| formula | method | remark | result |
|---|---|---|---|
| amorphous Ta0.8Hf0.2O2.06N0.23/GaN | ML-r2SCAN with hybrid band edges | a learned potential made the glass; this method failed a lab check | conduction-band offset ΔEc (barrier for electrons) 1.11 eV |
| amorphous As42Ge22Sb7S22Se7 | ML-hybrid DFT (HSE06) | a learned potential made the glass | predicted Eg (without band tails) 1.75 eV |